crystal & symmetry & system & method & remark & result \\
\hline
a-Zr$_{0.7}$Al$_{0.3}$O$_{1.13}$N$_{0.48}$/GaAs & - & - & ML-r²SCAN with hybrid band edges & a learned potential made the glass; this method failed a lab check & electron tunneling barrier 1.13 eV \\
Sn$_5$AsTe$_4$ & I4/mmm & (112)-oriented surface & ML-r2SCAN & - & E$_{vac}$ − E$_F$ 4.47 eV \\
RbMgBrCl2 & P4/mmm & - & ML-r²SCAN+rVV10 & - & estimated VBM–CBM gap 4.51 eV \\
non-crystalline 79.5ZrO$_2$-20.5Ta$_2$O$_5$ (mol%) & - & - & ML-r2SCAN & a learned potential made the glass & dielectric constant κ (static) 22.4 \\
Be$_2$Mg$_2$ZnSe$_5$ & P2/c & - & ML-GW (G0W0@r²SCAN) & - & estimated VBM–CBM gap 4.14 eV \\
non-crystalline 90.1TeO$_2$-9.9Nb$_2$O$_5$ (mol%) & - & - & ML-r²SCAN with HSE06's shift & a learned potential made the glass; this method failed a lab check & estimated Tauc band gap 3.54 eV \\
Ca$_3$BiN(100)/Ge(110) heterointerface, coincidence cell 2 & - & - & ML-r²SCAN+rVV10 with HSE06 band edges & - & valence band lineup (Ca$_3$BiN measured from Ge) 0.02 eV \\
Pt$_2$InSbSe$_2$ & P2$_1$ & - & ML-HSE06 & - & estimated VBM–CBM gap 0.56 eV \\